Estimates, from a fitted model

# ML-estimated refractive index
Rb2TeH6 is 1.8
indium antimonate is 2.0
CaMnGeO4 is 1.8
AgDyF4 is 1.6
CeSGaSe2 (P4/nmm, #129) is 2.7
tristrontium diarsenide is 3.1
In0.98Ga0.02P is 3.1
K0.93Na0.07FeS2O8 is 1.7
CdH6RhN2F5 is 1.6
Cs3Al0.97Ga0.03F6 is 1.4
La7Cl12 is 2.3
Cs2CoHgBr5 is 1.9
KH3MoO5 (Cc, #9) is 1.7
Cs4Bi2ZnBr12 is 2.0
AgNO4 is 1.9
Sr2Tl0.25Sc0.75CuI5.24 is 2.2
K3Nd3Ta4W6O34 is 2.1
Sr2CaS0.15Se2.85 is 2.3
Zr3Te2(BaO3)5 is 2.1
NaZnBr3(H2O)2 is 1.6
CuH4Pb2(BrO2)2 is 2.0
Cs2BH4ClO4 is 1.6
Cs3NaFeCl6 is 1.6
Al0.8Ga0.2F2.62O0.49H0.49 (R-3c, #167) is 1.4
GdCrS2O is 3.2
Ta0.04Sn0.96O2 is 2.0
Ba5Zr3Ge6Ir2O27 is 1.9
KLiPrNbO5 is 2.0
Lu0.29Gd0.71VO4 is 2.0
CaAl3BiO2F10 is 1.6
Ag2Cu4As4O15 is 2.0
HgPd2Cl4 is 2.2